Estimates for ideal, clean interfaces

| Formula | Method | Remark | Work of separation [J/m²] |
|---|---|---|---|
| Ti3Se4(10-10) [P6_3/m]/Th(110) [Fm-3m] | ML-estimated r2SCAN+rVV10 | - | 2.21 |
| SmRh(110) [Pm-3m]/Nd2O3(0001) [P-3m1] | ML-estimated r2SCAN+rVV10 | this method failed a lab check: work of separation | 1.6 |
| YP(100) [Fm-3m]/WSe2(0001) [P6_3/mmc] | ML-estimated r2SCAN+rVV10 | this method failed a lab check: work of separation | 0.46 |
| Li3Sb(111) [Fm-3m]/BaH2(001) [Pnma] | ML-estimated r2SCAN+rVV10 | - | 0.79 |